Approximate values from a learned model for known or invented materials (not simulated directly):

When CsLaBeTe3 (Cmcm, orthorhombic) (T/K = 300) is calculated with ML-r²SCAN+rVV10, the percentage contribution of tunneling to thermal conductivity is 8.2.
When a H interstitial (H_{i}) in lanthanum gallium oxide (R-3c, rhombohedral) (under the most favorable growth conditions for the defect) is calculated with ML-r²SCAN with HSE06 band edges (remark: further charges may be stable), the defect formation energy at the valence band maximum (q = -1) is 7.16 eV.
When La5AuBi3 (P63/mcm, hexagonal) is calculated with ML-DFT (r2SCAN), the density is 8.78 g/cm^3.
When Ba15Sr7Zn3Ir2 (Aea2, orthorhombic) is calculated with ML-DFT (r2SCAN), the modulus of elasticity in tension is 15.6 GPa.
When Sr2GeTe5 (Pnma, orthorhombic) is calculated with ML-r²SCAN+rVV10, the density is 5.57 g/cm^3.
When C12H12CdCl2O6 (P-1, triclinic) is calculated with ML-r²SCAN+rVV10, the elastic stiffness C11 is 28 GPa.
When HfNbAl6 (P4/mmm, tetragonal) is calculated with ML-DFT (r2SCAN), the real part of the dielectric function at 633 nm is 16.9.
When Ti2TaO6 (P42/mnm) is calculated with ML-DFT (r2SCAN), the phonon free energy at 600 K is -37 meV/atom.
When monoclinic Ga4GeO8(20-1) with a cubic Co2MnSi(111) overlayer is calculated with ML-r²SCAN+rVV10 with HSE06 band edges (remark: this method failed a lab check), the p-type Schottky barrier is 3.93 eV.
When Ca3Mg4Ge4 (Immm, orthorhombic) is calculated with ML-DFT (r2SCAN), the Im ε_inter at ħω = 2 eV is 19.8.
We ran ML-hybrid DFT (HSE06) on Na2Ti(IO3)6 (R-3, rhombohedral) and found that its estimated band gap with SOC is 4.02 eV.
We ran ML-DFT (r2SCAN) on Sr3Li3La3HoHgIr6 (I-4m2) and found that its dip position in the reflection spectrum is 484 nm.